Estimates from a network trained on simulations for real and hypothetical materials (not simulated directly):

Calculations on AcOF (P4/nmm) with ML-hybrid DFT (HSE06) yield an ε_∞ of 3.16.

Calculations on AgGa3P2Te2 (P-4m2) with ML-r2SCAN and r2SCAN+rVV10 yield an ε_∞ of 10.2.

With ML-DFT (r2SCAN), we obtain for SrCeO3 (Imma) an ε_∞ of 4.66.

With ML-DFT (r2SCAN), we obtain for K3Na2LiTeO6 (Cc) an ε_∞ of 2.80.

With ML-DFT (r2SCAN), we obtain for Y2SiO4(CO3) (P-1) an ε_∞ of 3.34.

With ML-DFT (r2SCAN), we obtain for AgSr2NCl2 (P-3m1) a high-frequency dielectric constant ε_∞ (r2SCAN) of 4.00.

With ML-DFT (r2SCAN), we obtain for Li2CaMg4Al2N6 (P2_1) a high-frequency dielectric constant ε_∞ (r2SCAN) of 4.64.

Calculations on CaHf(AlO3)2 (R-3) with ML-DFT (r2SCAN) yield an ε_∞ of 3.29.

Calculations on MgZn2Se3 (Imm2) with ML-DFT (r2SCAN) yield a high-frequency dielectric constant ε_∞ (r2SCAN) of 5.54.

With ML-DFT (r2SCAN), we obtain for NaV3O8 (Ibam) a high-frequency dielectric constant ε_∞ (r2SCAN) of 4.73.

With ML-hybrid DFT (HSE06), we obtain for CuNiSnO4 (Imma) an ε_∞ of 4.39.

Calculations on Ca4LaO(BO3)3 (Cm) with ML-DFT (r2SCAN) yield an ε_∞ of 3.06.